ML-r2SCAN+rVV10 gives bilayer CrSTe3 (remark: this method failed a lab check) an energy per unit area required to separate the layers of 0.346 J/m^2.
ML-r2SCAN+rVV10 gives double-layer WCo<sub>2</sub>S<sub>4</sub> (remark: this method failed a lab check) an energy per unit area required to separate the layers of 0.351 J/m^2.
ML-r2SCAN+rVV10 gives double-layer Ta<sub>3</sub>SeI<sub>7</sub> (remark: this method failed a lab check) an energy per unit area required to separate the layers of 0.264 J/m^2.
ML-r2SCAN+rVV10 predicts that double-layer TaTe<sub>4</sub>Br (remark: this method failed a lab check) has an energy per unit area required to separate the layers of 0.300 J/m^2.
ML-r2SCAN+rVV10 predicts that double-layer CdCl<sub>2</sub>O<sub>6</sub> (remark: this method failed a lab check) has an energy per unit area required to separate the layers of 0.341 J/m^2.
ML-r2SCAN+rVV10 gives double-layer LuOCl (remark: this method failed a lab check) an energy per unit area required to separate the layers of 0.295 J/m^2.
ML-r2SCAN+rVV10 predicts that double-layer CrAsS<sub>4</sub> (remark: this method failed a lab check) has an energy per unit area required to separate the layers of 0.263 J/m^2.
ML-r2SCAN+rVV10 predicts that double-layer CrCu<sub>2</sub>Se<sub>4</sub> (remark: this method failed a lab check) has an energy per unit area required to separate the layers of 0.354 J/m^2.
ML-r2SCAN+rVV10 predicts that double-layer TiPdTe (remark: this method failed a lab check) has an energy per unit area required to separate the layers of 0.413 J/m^2.
ML-r2SCAN+rVV10 gives double-layer PtTe (remark: this method failed a lab check) an energy per unit area required to separate the layers of 0.712 J/m^2.
ML-r2SCAN+rVV10 gives bilayer GaSnTe (remark: this method failed a lab check) an energy per unit area required to separate the layers of 0.243 J/m^2.
ML-r2SCAN+rVV10 predicts that bilayer Ni5P2Te4 (remark: this method failed a lab check) has an energy per unit area required to separate the layers of 0.397 J/m^2.